Estimated by a model fitted to DFT

With estimated r²SCAN+rVV10, we obtain for tetragonal CuAl₂(211)/tetragonal ZnSnSb₂(110) (remark: this method failed a lab check: work of separation) a W_sep of 1.25 J/m^2.